Rough figures, taken from calculations and perturbed at random.

According to approximate r2SCAN+rVV10 with HSE06 band edges, the hole barrier from the lower sheet into the upper for antimony triiodide/phosphorene bilayer (remark: this method failed a lab check: barrier for holes) equals about 1.1 eV.
Within approximate r2SCAN+rVV10 with HSE06 band edges, the hole barrier from the lower sheet into the upper for PtTe2 on HfS2 (remark: unreliable, as it has next to no gap; this method failed a lab check: barrier for holes) comes to -2.5 eV.
Result for platinum diselenide/WTeS bilayer (remark: this method failed a lab check: barrier for holes), approximate r2SCAN+rVV10 with HSE06 band edges level, hole barrier from the lower sheet into the upper: -0.52 eV.
Approximate r2SCAN+rVV10 with HSE06 band edges hole barrier from the lower sheet into the upper for molybdenum diselenide/hafnium disulfide bilayer (remark: this method failed a lab check: barrier for holes): about -1.16 eV.
Estimated hole barrier from the lower sheet into the upper for magnesium chloride/Bi$_2$Te$_2$S bilayer (remark: this method failed a lab check: barrier for holes) (approximate r2SCAN+rVV10 with HSE06 band edges): about 3.89 eV.
The approximate r2SCAN+rVV10 with HSE06 band edges value of the hole barrier from the lower sheet into the upper for Mo$_{0.75}$W$_{0.25}$Te$_2$/molybdenum sulfide selenide bilayer (remark: this method failed a lab check: barrier for holes) is about -1.21 eV.
At the approximate r2SCAN+rVV10 with HSE06 band edges level, the hole barrier from the lower sheet into the upper for WSi$_2$N$_4$/Sb$_2$Te$_2$Se bilayer (remark: this method failed a lab check: barrier for holes) is 0.87 eV.
We consider antimony triiodide/MoSi$_2$N$_4$ bilayer (remark: this method failed a lab check: barrier for holes), for which the approximate r2SCAN+rVV10 with HSE06 band edges hole barrier from the lower sheet into the upper is about 0.83 eV.
In the approximate r2SCAN+rVV10 with HSE06 band edges description of InSe on WSeS (remark: this method failed a lab check: barrier for holes), the hole barrier from the lower sheet into the upper is about 0.73 eV.
Approximate r2SCAN+rVV10 with HSE06 band edges | lead iodide/BiBrTe bilayer (remark: this method failed a lab check: barrier for holes) | hole barrier from the lower sheet into the upper | 0.8 eV
Using approximate r2SCAN+rVV10 with HSE06 band edges, we find that the hole barrier from the lower sheet into the upper for lanthanum oxychloride/PbFI bilayer (remark: this method failed a lab check: barrier for holes) is about 1.60 eV.
For GeH on HfSe2 (remark: unreliable, as it has next to no gap; this method failed a lab check: barrier for holes), approximate r2SCAN+rVV10 with HSE06 band edges gives the hole barrier from the lower sheet into the upper as about -0.76 eV.
For BiITe on WSi2N4 (remark: this method failed a lab check: barrier for holes), we find the approximate r2SCAN+rVV10 with HSE06 band edges hole barrier from the lower sheet into the upper to be -0.16 eV.
Based on approximate r2SCAN+rVV10 with HSE06 band edges, the hole barrier from the lower sheet into the upper for antimonene/In2Se3-tet bilayer (remark: this method failed a lab check: barrier for holes) is estimated at -0.20 eV.
For bismuth telluride/bismuth tellurochloride bilayer (remark: this method failed a lab check: barrier for holes), approximate r2SCAN+rVV10 with HSE06 band edges gives the hole barrier from the lower sheet into the upper as about -1.74 eV.
